formula	space group	case	theory	remark	result
Fe23O32	#43	-	ML-r²SCAN+U	-	ΔE_f -1.63 eV/atom
rutile RuO2(110)/cubic CaSe(100) interface	-	-	ML-r²SCAN+rVV10 with HSE06 band edges	this method failed a lab check	barrier height Φ_Bn 2.31 eV
Pd2Cu2As	#15	-	ML-r²SCAN	-	modulus of elasticity in shear 29.8 GPa
InAsZrO6	#44	-	ML-r²SCAN	-	predicted bandgap 2.52 eV
hexagonal Re(0001)/cubic TiN(100) stack	-	-	ML-r²SCAN+rVV10	this method failed a lab check	work of separation 2.76 J m-2
fcc Rh(111)/marcasite-type OsSb2(010) interface	-	-	ML-r²SCAN+rVV10 with HSE06 band edges	this method failed a lab check	barrier height Φ_Bn 0.05 eV
amorphous SiO2/HfO2 with an oxide layer of 75% Th and 25% Rb	-	-	ML-r²SCAN	a learned potential made the glass; this method failed a lab check; the HfO2 is largely crystalline	threshold voltage shift -0.840 V
Rb2RhF6	#164	-	ML-r²SCAN	-	electron band mass 24.3 m₀
La5Hf2B13	#6	(111) surface	ML-r²SCAN	-	γ_surf 1.40 J m-2
a-Co76Ta10B7Si7	-	-	ML-r²SCAN	a learned potential made the glass; the modulus is about 15% above a fully relaxed glass's	Young's modulus 170 GPa
Si3N4(10−10) (α-silicon nitride structure)–Pb(001) interface	-	-	ML-r²SCAN+rVV10	this method failed a lab check	work of separation 1.07 J m-2
Ag with Tl in solid solution (600 K)	-	-	ML-r²SCAN	-	grain-boundary segregation free energy ΔG_seg -0.24 eV